Surrogate-model predictions

surrogate r²SCAN+rVV10 predicts that C2/m BiSe2(10-1) on P63/m PrBr3(10-10) has a W_sep of 0.3 J m-2.
surrogate r²SCAN+rVV10 gives tetragonal Ta2Si (101) on top of tetragonal PaAs2 (001) a W_sep of 2.5 J m-2.
surrogate r²SCAN+rVV10 predicts that tetragonal HfH2 (101) on top of cubic LaSn3 (110) has a W_sep of 1.6 J m-2.
surrogate r²SCAN+rVV10 gives Pm-3m Ti3AlC(100) on R-3m HgIn(10-14) a W_sep of 2 J m-2.
surrogate r²SCAN+rVV10 predicts that rocksaline MgMoN2 (10-10) on top of orthorhombic Pb3O4 (110) has a W_sep of 1.3 J m-2.
surrogate r²SCAN+rVV10 gives hexagonal Ta3AlC2 (0001) on top of cubic TiRu (100) a W_sep of 5.5 J m-2.
surrogate r²SCAN+rVV10 gives Pm-3m CsBr(110) on Pbam PbZrO3(100) a W_sep of 0.6 J m-2.
surrogate r²SCAN+rVV10 predicts that cubic ZrRu (111) on top of orthorhombic Sb2Se3 (100) (remark: this method failed a lab check: work of separation) has a W_sep of 2.8 J m-2.
surrogate r²SCAN+rVV10 predicts that cubic Nb3Sn (110) on top of tetragonal TiAl3 (001) has a W_sep of 4 J m-2.
surrogate r²SCAN+rVV10 gives Pm-3m ZrIr3(111) on P3221 SiO2(10-10) (remark: this method failed a lab check: work of separation) a W_sep of 3.2 J m-2.
surrogate r²SCAN+rVV10 gives monoclinic Nb2Se3 (10-1) on top of cubic Si (111) (remark: this method failed a lab check: work of separation) a W_sep of 1.2 J m-2.
surrogate r²SCAN+rVV10 gives orthorhombic PtSi (011) on top of rock-salt TbAs (100) a W_sep of 1.5 J m-2.
surrogate r²SCAN+rVV10 predicts that rhombohedral PdCoO2 (0001) on top of hexagonal Ta5N6 (0001) has a W_sep of 4.7 J m-2.
surrogate r²SCAN+rVV10 gives Al (001) on top of rock salt-structured ZrN (001) (remark: this method has passed no lab check, and failed one on pairs that react) a W_sep of 1.8 J m-2.
surrogate r²SCAN+rVV10 predicts that hexagonal Sm (0001) on top of anti-ThCr2Si2-type La2BiO2 (103) has a W_sep of 1.8 J m-2.
surrogate r²SCAN+rVV10 predicts that Pm-3n Nb3Pt(111) on F-43m ZnS(111)A (remark: this method failed a lab check: work of separation) has a W_sep of 2.8 J m-2.
surrogate r²SCAN+rVV10 predicts that AlB2-type YSi2 (10-10) on top of cubic K2SiF6 (111) (remark: this method failed a lab check: work of separation) has a W_sep of 0.2 J m-2.
surrogate r²SCAN+rVV10 predicts that orthorhombic Sr3As4 (010) on top of orthorhombic Sr3P4 (010) has a W_sep of 1.2 J m-2.
surrogate r²SCAN+rVV10 gives P63/mmc V2AlC(0001) on Cmc21 MoP2(111) a W_sep of 4.6 J m-2.
surrogate r²SCAN+rVV10 predicts that hexagonal Co (0001) on top of Td-TaIrTe4 (001) has a W_sep of 1.4 J m-2.
surrogate r²SCAN+rVV10 predicts that tetragonal Sr2Nb5O9 (001) on top of cubic ZnSe (110) (remark: this method failed a lab check: work of separation) has a W_sep of 0.8 J m-2.
surrogate r²SCAN+rVV10 predicts that fcc Cu (100) on top of cubic MgAg (100) has a W_sep of 2.3 J m-2.
surrogate r²SCAN+rVV10 predicts that rhombohedral PdCoO2 (0001) on top of oP10-CrB4 (001) has a W_sep of 5.3 J m-2.
surrogate r²SCAN+rVV10 gives tetragonal Ti5Te4 (110) on top of cubic PdCu3 (100) a W_sep of 1.8 J m-2.
surrogate r²SCAN+rVV10 gives Pm-3m ScAl3(110) on F-43m ThNiSn(110) (remark: this method failed a lab check: work of separation) a W_sep of 2 J m-2.
surrogate r²SCAN+rVV10 gives tetragonal SrMoO4 (001) on top of tetragonal BaSrTi2O6 (110) [perovskite (100)] a W_sep of 1.3 J m-2.
surrogate r²SCAN+rVV10 predicts that bcc Mo (110) on top of trigonal MgCl2 (0001) (remark: this method failed a lab check: work of separation) has a W_sep of 0.3 J m-2.
surrogate r²SCAN+rVV10 predicts that C15 YRh2 (100) on top of cubic Nb3Sn (100) has a W_sep of 4.6 J m-2.
surrogate r²SCAN+rVV10 predicts that hexagonal LaGa2 (0001) on top of tetragonal La2O2Te (102) (remark: this method failed a lab check: work of separation) has a W_sep of 1.2 J m-2.
surrogate r²SCAN+rVV10 gives hexagonal Ta2GaC (0001) on top of B2 TiRe (100) a W_sep of 5.9 J m-2.
surrogate r²SCAN+rVV10 gives α-Ti3SiC2 (0001) on top of β-Ta2N (10-10) a W_sep of 4.2 J m-2.
surrogate r²SCAN+rVV10 gives orthorhombic InS (100) on top of tetragonal CaHI (001) a W_sep of 0.2 J m-2.